Surrogate-model predictions

Calculations on the nitrogen-iron pair (N_O–Fe_i) in disilicon dinitride oxide (Si2N2O) (Cmc21, No. 36) with ML-predicted HSE06 hybrid DFT yield a binding energy of the complex for (N_O–Fe_i) (q = +2) from N_O (q = 0) + Fe_i (q = +2) (positive if bound) of 1.05 eV. With estimated HSE06 hybrid DFT, we obtain for Na on Zr's site next to a vacancy of O in HfZrO4 (Pc) (an ordered alloy) a binding energy of the complex for (Na_Zr–V_O) (q = +1) from Na_Zr (q = -1) + V_O (q = +2) (positive if bound) of 1.43 eV. Calculations on the lithium-lithium pair (Li_Hf–Li_i) in ferroelectric orthorhombic hafnium oxide with ML-predicted HSE06 hybrid DFT yield a binding energy of the complex for Fermi energy at mid-gap (positive if bound) of 1.63 eV. Calculations on the sodium-titanium pair (Na_Mo–Ti_Mo) in 2H-molybdenum disulfide with estimated HSE06 hybrid DFT yield a binding energy of the complex for (Na_Mo–Ti_Mo) (q = -1) from Na_Mo (q = -1) + Ti_Mo (q = 0) (positive if bound) of 0.87 eV. With surrogate HSE06 hybrid DFT, we obtain for the oxygen-lithium pair (O_N–Li_i) in α-gallium nitride a binding energy of the complex for Fermi energy at the valence band edge (positive if bound) of -0.55 eV. Calculations on the germanium-yttrium pair (Ge_Ti–Y_Ti) in rutile titanium dioxide with ML-estimated HSE06 hybrid DFT yield a binding energy of the complex for Fermi energy at mid-gap (positive if bound) of -0.02 eV. Calculations on the arsenic-niobium pair (As_O–Nb_Mg) in rocksalt magnesium oxide with ML-HSE06 hybrid DFT yield a binding energy of the complex for (As_O–Nb_Mg) (q = +1) from As_O (q = -1) + Nb_Mg (q = +2) (positive if bound) of 1.99 eV. With ML-predicted HSE06 hybrid DFT, we obtain for the beryllium-vacancy pair (Be_Cd–V_Te) in zincblende cadmium telluride (F-43m, No. 216) a binding energy of the complex for neutral defects (positive if bound) of 0 eV. Calculations on the germanium-tantalum pair (Ge_Sc–Ta_Sc) in cubic scandium oxide with estimated HSE06 hybrid DFT yield a binding energy of the complex for (Ge_Sc–Ta_Sc) (q = +1) from Ge_Sc (q = -1) + Ta_Sc (q = +2) (positive if bound) of 0.86 eV. Calculations on the vacancy-fluorine pair (V_Cu–F_i) in cuprous oxide (Cu2O) (Pn-3m, No. 224) with ML-HSE06 hybrid DFT yield a binding energy of the complex for (V_Cu–F_i) (q = +1) from V_Cu (q = 0) + F_i (q = +1) (positive if bound) of 1.74 eV. Calculations on the indium-hydrogen pair (In_C–H_i) in 4H-silicon carbide with surrogate HSE06 hybrid DFT yield a binding energy of the complex for Fermi energy at the conduction band edge (positive if bound) of -0.29 eV. Calculations on Mo on Al's site next to Na on Al's site in wurtzite AlN (P63mc) with ML-HSE06 hybrid DFT yield a binding energy of the complex for (Mo_Al–Na_Al) (q = 0) from Mo_Al (q = +2) + Na_Al (q = -2) (positive if bound) of 2.23 eV. Calculations on the tantalum-fluorine pair (Ta_Sn–F_i) in rutile tin dioxide (P42/mnm, No. 136) with ML-estimated HSE06 hybrid DFT yield a binding energy of the complex for Fermi energy at mid-gap (positive if bound) of 0.77 eV. Calculations on the boron-vacancy pair (B_In–V_Ga) in IGZO (InGaZnO4) (P2/m, No. 10) (ordered mixed crystal) with estimated HSE06 hybrid DFT yield a binding energy of the complex for (B_In–V_Ga) (q = +1) from B_In (q = +1) + V_Ga (q = 0) (positive if bound) of 0.81 eV. Calculations on the carbon-niobium pair (C_Sb–Nb_Ga) in gallium antimonide-I with estimated HSE06 hybrid DFT yield a binding energy of the complex for Fermi energy at the valence band edge (positive if bound) of 0.15 eV. With ML-predicted HSE06 hybrid DFT, we obtain for the germanium-yttrium pair (Ge_Ga–Y_In) in CuAu-type In0.5Ga0.5As (ordered mixed crystal) a binding energy of the complex for Fermi energy at the conduction band edge (positive if bound) of -0.01 eV. Calculations on the sodium-nitrogen pair (Na_In–N_i) in c-indium oxide with ML-predicted HSE06 hybrid DFT yield a binding energy of the complex for Fermi energy at the conduction band edge (positive if bound) of 0.73 eV. Calculations on Si on S's site next to Y on Zn's site in zinc-blende ZnS (F-43m) with ML-predicted HSE06 hybrid DFT yield a binding energy of the complex for (Si_S–Y_Zn) (q = +1) from Si_S (q = 0) + Y_Zn (q = +1) (positive if bound) of 0.33 eV. Calculations on the aluminum-sodium pair (Al_B–Na_i) in h-boron nitride with ML-HSE06 hybrid DFT yield a binding energy of the complex for Fermi energy at the valence band edge (positive if bound) of 0.52 eV. Calculations on the selenium-tantalum pair (Se_O–Ta_Zr) in m-zirconia with ML-HSE06 hybrid DFT yield a binding energy of the complex for (Se_O–Ta_Zr) (q = -1) from Se_O (q = -1) + Ta_Zr (q = 0) (positive if bound) of 0.55 eV. Calculations on the aluminum-selenium pair (Al_Si–Se_N) in β-silicon nitride with ML-estimated HSE06 hybrid DFT yield a binding energy of the complex for neutral defects (positive if bound) of 5.08 eV. With estimated HSE06 hybrid DFT, we obtain for the bismuth-oxygen pair (Bi_C–O_i) in cubic diamond (carbon) a binding energy of the complex for (Bi_C–O_i) (q = -1) from Bi_C (q = -1) + O_i (q = 0) (positive if bound) of 3.32 eV. Calculations on the aluminum-molybdenum pair (Al_Si–Mo_Si) in silicon-I with ML-predicted HSE06 hybrid DFT yield a binding energy of the complex for (Al_Si–Mo_Si) (q = 0) from Al_Si (q = -1) + Mo_Si (q = +1) (positive if bound) of 0.8 eV. With estimated HSE06 hybrid DFT, we obtain for the boron-iron pair (B_Ge–Fe_Ge) in diamond-cubic germanium (Fd-3m, No. 227) a binding energy of the complex for (B_Ge–Fe_Ge) (q = -1) from B_Ge (q = -1) + Fe_Ge (q = 0) (positive if bound) of 0.04 eV.